# Output of a DFT surrogate for possibly hypothetical materials (not calculations)

We ran ML-r²SCAN with HSE06's shift on Si27Y10.1Al5.1O19.6N38.1 glass (remark: a learned potential made the glass; this method failed a lab check) and found that its index of refraction at 633 nm is 2.003.
When amorphous Mo41Y34Te25 oxynitride with 24% N is calculated with ML-r²SCAN with HSE06's shift (remark: a learned potential made the glass; this method failed a lab check), the index of refraction at 633 nm is 2.197.
When hafnium lanthanum silicon oxide glass (Hf0.72La0.2Si0.08O1.9) is calculated with ML-r²SCAN with HSE06's shift (remark: a learned potential made the glass; this method failed a lab check), the index of refraction at 633 nm is 2.033.
When Zr-Ga-O glass (cation ratio Zr:Ga = 87:13) is calculated with ML-r²SCAN with HSE06's shift (remark: a learned potential made the glass; this method failed a lab check), the index of refraction at 633 nm is 2.166.
When silicon gallium lanthanum boron oxide glass (Si0.38Ga0.31La0.25B0.06O1.69) is calculated with ML-r²SCAN with HSE06's shift (remark: a learned potential made the glass; this method failed a lab check), the index of refraction at 633 nm is 1.746.
We ran ML-r²SCAN with HSE06's shift on hafnium magnesium barium oxide glass (Hf0.55Mg0.26Ba0.19O1.55) (remark: a learned potential made the glass; this method failed a lab check) and found that its index of refraction at 633 nm is 1.930.
We ran ML-r²SCAN with HSE06's shift on In-Ti-Ge-O glass (cation ratio In:Ti:Ge = 77:14:9) (remark: a learned potential made the glass; this method failed a lab check) and found that its index of refraction at 633 nm is 2.110.
We ran ML-r²SCAN with HSE06's shift on amorphous Ag88Mg7Al5 oxide (remark: a learned potential made the glass; this method failed a lab check) and found that its index of refraction at 633 nm is 2.309.
When amorphous Si30C30H27N13 at 2.413 g/cm³ is calculated with ML-r²SCAN with HSE06's shift (remark: a learned potential made the glass; this method failed a lab check), the index of refraction at 633 nm is 2.263.
When Nb-Zr-P-O glass (cation ratio Nb:Zr:P = 88:8:4) is calculated with ML-r²SCAN with HSE06's shift (remark: a learned potential made the glass; this method failed a lab check), the index of refraction at 633 nm is 2.114.
We ran ML-r²SCAN with HSE06's shift on amorphous Al74Co20Si6 oxide (remark: a learned potential made the glass; this method failed a lab check) and found that its index of refraction at 633 nm is 1.753.
When silicon strontium tellurium oxide glass (Si0.52Sr0.29Te0.19O1.71) is calculated with ML-r²SCAN with HSE06's shift (remark: a learned potential made the glass; this method failed a lab check), the index of refraction at 633 nm is 1.698.